Formula  Symmetry  System  Functional  HSE06-D4 adsorption energy of OH [eV]
ZrY3  P63/mmc  (20-21) surface  an ML model of the study of adsorption in HSE06+D4 (starting from r2SCAN's structures)  -3.0